Estimates, from a fitted model

Columns: ML-estimated thermal conductivity λ [W/(m K)]; ML-estimated linear thermal expansion coefficient [10⁻⁶ K⁻¹]; ML-estimated indentation hardness [GPa]; ML-estimated volume per atom [Å³]; ML-estimated melting point [kelvins]
Gd3CBr5 | 1.11 18.7 1.89 28.5 1242
Zn0.33Cd0.67S | 5.6 5.3 1.48 23.2 1584
GaSiO3 | 16.6 4.6 12.8 12.02 1503
Ba4Zr3Mo2O14 | 3.55 8.0 10.9 14.05 2274
Na4InI7 | 0.441 36.8 0.61 38.1 636
BaNdAlO4 | 2.07 10.6 7.8 14.27 1966
Cd0.53Sr0.47F2 | 2.02 18.2 1.63 14.57 1376
Cs2Ag2SnS4 | 0.488 23.9 1.42 29.3 1052
GaVO4 | 3.86 7.5 8.2 11.91 1305
Ba0.3La0.001F2.7 | 1.05 29.5 0.88 16.09 291
Y2ZnSe4 | 2.14 9.4 2.84 26.5 1676
LiLu(WO4)2 | 3.05 9.8 5.1 11.79 1536
Hf3Ni3O4 | 8.7 9.4 10.9 11.89 2091
FeZnSbO | 6.7 14.8 3.68 16.59 1163
KSbTe2 | 0.80 25.5 0.74 35.5 913
B5Ga3O12 | 8.6 7.7 13.6 8.97 1248
NaNb3CuO9 | 1.78 9.0 9.0 11.55 1598
Mg3Sc2Si3O12 | 5.1 7.0 13.0 10.36 1985
rhombohedral CrSnTe3 (R-3) | 1.22 12.6 1.80 28.9 1007
Cr3FeMo2O12 | 4.82 5.9 10.4 11.35 1709
CdAgP | 1.64 17.2 1.75 19.31 1046
TlCu0.1Ag0.9Se | 0.225 25.8 0.67 24.9 831
SrMgSiO4 | 2.31 10.3 6.9 12.96 1959
BaZn4Se4S (Imm2) | 0.88 12.0 2.22 24.1 1471
TiGeO4 | 4.97 6.9 11.1 10.06 1575
Zn0.9Mg0.1Se | 5.3 7.9 1.62 23.0 1609
Ba3Ag2Sn2Se8 | 0.497 14.8 1.73 28.7 1205
Cu3Si6Mo2N6O10 | 5.2 4.5 9.7 13.23 1389
tetragonal NaBiSO (P4/nmm) | 1.23 19.7 1.33 19.45 1039
KGe3HS7 | 1.23 19.9 1.74 23.3 713
kesterite Ag2ZnSiSe4 | 0.470 7.0 2.13 23.7 1115